Surrogate-model predictions

ML-HSE06 predicts that a tin–carbon defect pair (Sn_Ge–C_i) in zinc blende Si0.5Ge0.5 (atomically ordered alloy) has a binding energy of the complex (Sn_Ge^{0} + C_i^{+} ⇌ (Sn_Ge–C_i)^{+}, positive = bound) of 0.28 eV.